GeHg2Li4S8Si (P2_1/c, No. 14)
functional: ML-r²SCAN shifted to the HSE06 gap
birefringence (λ = 589 nm): 0.071

Cd3P3Sc (P2_1/c, No. 14)
functional: ML-r²SCAN+rVV10 shifted to the HSE06 gap
birefringence (λ = 589 nm): 0.32

As2AuCsS7 (C2/c, No. 15)
functional: ML-r²SCAN+rVV10 shifted to the HSE06 gap
birefringence (λ = 589 nm): 0.56

K2MoO9V2 (C2/c, No. 15)
functional: ML-r²SCAN shifted to the HSE06 gap
birefringence (λ = 589 nm): 0.095

O9Sc4Sr3 (R3, No. 146)
functional: ML-r²SCAN shifted to the HSE06 gap
birefringence (λ = 589 nm): 0.041

AcB3Mn4O10 (Cm, No. 8)
functional: ML-r²SCAN+U shifted to the HSE06 gap
birefringence (λ = 589 nm): 0.039

lithium phosphate monobasic (Fdd2, No. 43)
functional: ML-r²SCAN shifted to the HSE06 gap
birefringence (λ = 589 nm): 0.043

Y2PuCl6 (C2/m)
functional: ML-r²SCAN+rVV10 shifted to the HSE06 gap
birefringence (λ = 589 nm): 0.98

AcNaO15P5Rb (P1, No. 1)
functional: ML-r²SCAN shifted to the HSE06 gap
birefringence (λ = 589 nm): 0.0136

disilicon tritelluride (R-3, No. 148)
functional: ML-r²SCAN shifted to the HSE06 gap
birefringence (λ = 589 nm): 0.52

InSiTe (Pca2_1, No. 29)
functional: ML-r²SCAN shifted to the HSE06 gap
birefringence (λ = 589 nm): 0.44

Ca3Sc4O9 (R3)
functional: ML-r²SCAN shifted to the HSE06 gap
birefringence (λ = 589 nm): 0.032